## Cu3(OH)2F4 (P21/c)
ML-r²SCAN results
vibrational free energy (298 K): 75 meV/atom